Estimated by a model fitted to DFT

ML-predicted HSE06 gives substitutional tungsten on the hafnium sublattice paired with tungsten substituting for hafnium in monoclinic HfO2 (P21/c) (remark: shallow levels aren't counted) a +3/+2 level, VBM-referenced of 2.56 eV.